Estimates, from a fitted model

# ML-estimated band gap energy [electron volts]; ML-estimated bulk modulus [GPa]; ML-estimated atomic volume [Å³/atom]; ML-estimated Young's modulus E [GPa]
Ge0.29Sn0.71S is 1.28, 37, 23.5, 47.6
ZnLi2SiS4 is 3.96, 51, 19.34, 57
K3Tb0.7C0.3P2O8 is 7.08, 47, 14.94, 59
Sr(SbS2)2 is 1.78, 29, 25.7, 39.9
Y2SiMoO8 is 3.58, 150, 12.12, 156
Sb2S0.03Te2.97 is 0.27, 35, 31.9, 46.1
CsYCdAs6S12 is 2.05, 24, 25.1, 34.1
K2GeAs2S6 is 2.13, 19, 25.7, 27.1
AgAlF2S6 (C2) is 2.46, 20, 20.4, 27.6
Li2FeSi3S8 is 2.30, 35, 20.2, 46.9
NaYbS1.7Te0.3 is 2.28, 49, 23.3, 63
Na3Ga2Cd3P5 is 1.47, 47, 21.8, 63
La(CuTe)3 is 0.53, 54, 24.1, 65
Rb0.2Cs0.8La2Ag3Te5 is 1.38, 31, 32.6, 40.3
Rb0.25Ag0.75Cl is 3.36, 24, 25.7, 17.6
ScGaNi2O5 is 3.45, 190, 10.33, 211